C₉H₁₇NO₂ (P1̄); ML-r2SCAN+rVV10; modulus of elasticity in tension: 15.9 GPa
Zr₃Ga intermetallic (Pm3̄m); ML-r²SCAN; density ρ: 6.97 g cm⁻³
La2O2(CN2) (P63/mmc); ML-GW (G0W0@r2SCAN); estimated band-gap energy (incl. SOC): 5.81 eV
Sr2FeSeO6 (Imm2); ML-r²SCAN; magnon bandwidth W: 36 meV
FeCo4K5 (R-3); ML-r²SCAN; Debye sound velocity v_D: 1.82 km/s
Na3Ga(HAsO4)(AsO4)(OH) (C2/m); ML-r²SCAN; largest gap in the vibrational density of states (VDOS): 2148 cm⁻¹
SrPdIn6 (R-3c); ML-r²SCAN; Poisson's ratio: 0.348
GaN/In₀.₃₁₂₅Al₀.₁₈₇₅Ga₀.₅N heterojunction, pseudomorphic on ZnO(0001); ML-HSE06+SOC; estimated band gap of GaN: 3.07 eV